Specification: ML-estimated forbidden gap of YZn3P3, 0.8 eV
The ML-estimated band gap of Rb2ZnGe3S8 is 3.1 electron-volts.
The ML-estimated band gap of BaAgGa<sub>0.92</sub>Al<sub>0.08</sub>Te<sub>3</sub> is 1.95 eV.
The ML-estimated band gap characteristic of NiGeO6 is 2.26 electron-volts.